Estimates from a network trained on simulations for real and hypothetical materials (not first-principles results):

non-crystalline Ge16Sb20Se27S37 / an ML model of a learned potential / mass per unit volume 3.9 g/cc
Cu2ScSe3 (C2/m) / ML-r²SCAN / formation enthalpy -0.9 eV/atom
amorphous Hf87Zr8B5 / ML-r²SCAN (remark: a learned potential made the glass) / density (d) 12.8 g/cc
AlAgGeO4 (No. 82) / ML-r²SCAN / high-frequency dielectric constant ε∞ 3.0
H28C22S4N11 (No. 2), S vacancy (VS) / ML-DD-RSH-CAM (remark: further charges may be stable) / acceptor ionization energy (1-/0) 3.1 eV
NiAl (110) coating on LaScO3 (001) / ML-r2SCAN+rVV10 (remark: this method failed a lab check) / work of interfacial separation per unit area 1.5 J m-2
Pmc21 AlInN2(100) [wurtzite (11-20)] on P42/mnm MgF2(101) / ML-r2SCAN+rVV10 (remark: this method failed a lab check) / interface separation energy 1.6 J m-2
Ti7ZrMg16O32 (No. 5) / ML-DD-RSH-CAM with spin-orbit coupling / estimated band-gap energy 7.0 eV